Calculated results with some random noise added

| crystal | symmetry | case | method | remark | result |
|---|---|---|---|---|---|
| wurtzite AlN | P63mc, no. 186 | hafnium–vacancy defect pair (Hf_{Al}–V_{N}) | approximate HSE06 hybrid DFT | - | transition level ε(3+/2+) measured down from the CBM 5.47 eV |
| InGaZnO4 | P2/m | W on In's site next to interstitial H, an ordered alloy | approximate HSE06 hybrid DFT | W_In–H_i(+4) may not be converged | transition level ε(4+/3+) measured down from the CBM 1.01 eV |
| beta-Ga2O3 | C2/m, no. 12 | titanium–oxygen defect pair (Ti_{Ga}–O_{i}) | approximate HSE06 hybrid DFT | - | transition level ε(+/-) measured down from the CBM 1.75 eV |
| wurtzite GaN | - | cadmium–indium defect pair (Cd_{Ga}–In_{Ga}) | approximate HSE06 hybrid DFT | - | transition level ε(0/-) measured down from the CBM 2.84 eV |
| 2H-WS2 | P63/mmc | vacancy of W next to a vacancy of W | approximate HSE06 hybrid DFT | the host may rearrange around v_W–v_W(-1) | transition level ε(0/-) measured down from the CBM 0.87 eV |
| hafnon (HfSiO4) | - | yttrium–vacancy defect pair (Y_{Hf}–V_{O}) | approximate HSE06 hybrid DFT | - | transition level ε(2-/3-) measured down from the CBM -0.06 eV |
| beta-Si3N4 | - | silicon–titanium defect pair (Si_{N}–Ti_{Si}) | approximate HSE06 hybrid DFT | some electrons of Si_N–Ti_Si(-3) may be the host's own; some electrons of Si_N–Ti_Si(-4) may be the host's own; Si_N–Ti_Si(-4) may not be converged | transition level ε(3-/4-) measured down from the CBM 0.16 eV |
| diamond cubic Si | Fd-3m | Au on Si's site next to Bi on Si's site | approximate HSE06 hybrid DFT | at or just beyond a band edge in HSE06 | transition level ε(-/2-) measured down from the CBM -0.09 eV |
| rhombohedral AlLaO3 | - | calcium–vacancy defect pair (Ca_{La}–V_{La}) | approximate HSE06 hybrid DFT | the host may rearrange around Ca_La–v_La(+1); a lower state of Ca_La–v_La(+1) may be missing; the host may rearrange around Ca_La–v_La(0) | transition level ε(+/0) measured down from the CBM 5.13 eV |
| HfO2 | Pca21, no. 29 | aluminum–tantalum defect pair (Al_{Hf}–Ta_{Hf}) | approximate HSE06 hybrid DFT | - | transition level ε(2+/+) measured down from the CBM 5.66 eV |